* SrZnOTe in P212121: ML-r2SCAN meta-GGA ΔHf -1.8 eV/atom
* LaSi in contact with c-BN (001): ML-r2SCAN meta-GGA interfacial energy σ 3.0 J/m²
* lithium zirconium nitride (001) in I41/acd: ML-r2SCAN meta-GGA surface energy σ 1.0 J/m²
* GaS in P63/mmc, interstitial Co: an ML model of the study of a defect (r2SCAN+rVV10, against HSE06's band edges) (remark: further charges may be stable) defect formation energy E_f (EF at midgap, most favorable chemical potentials) 1.6 eV
* magnesium scandium gallium oxide MgScGaO4 in R3m: ML-r2SCAN meta-GGA static dielectric constant κ 12
* Rb3LaPrScSe6 in P-1: ML-r2SCAN+rVV10 electron effective mass m* 0.8 m_e
* In0.6875Al0.3125P/In0.5Al0.5As on GaSb(001): ML-HSE06 with spin–orbit coupling (remark: this method failed a lab check) conduction band offset ΔEc (positive if lower in In0.6875Al0.3125P) -0.2 eV
* Mg3AlSn2Bi7 in Pca21: ML-r2SCAN+rVV10 ΔHf 0.0 eV/atom
* Fe(SeO4)F (010) in P-1: ML-r2SCAN+rVV10 ionization potential 8.5 eV
* lithium gallium nitride Li6Ga5N7 in R3m, (10-10) facet: ML-r2SCAN meta-GGA surface energy σ 1.3 J/m²
* NaPN2 in I-42d: ML-r2SCAN meta-GGA optical dielectric constant 3.8
* Ti3Cu4 in contact with AlGaAs2 (001): ML-r2SCAN with HSE06 band edges (remark: this method failed a lab check) Schottky barrier Φn 0.8 eV
* hafnium molybdenum nitride Hf3MoN2 in Cmcm, (011) facet: ML-r2SCAN meta-GGA electron work function 3.8 eV
* yttrium copper oxide YCuO2 in R-3m, interstitial O: ML-r2SCAN with HSE06 band edges (remark: further charges may be stable) E(-/0) - E_VBM 1.9 eV
* interface between V (110) and BAs (110): ML-r2SCAN+rVV10 (remark: this method failed a lab check) ideal work of separation (W_sep) 3.5 J/m²
* melt-quenched amorphous Co66Ta19La15: ML-r2SCAN meta-GGA (remark: a learned potential made the glass) energy of formation ΔEf 0.1 eV/atom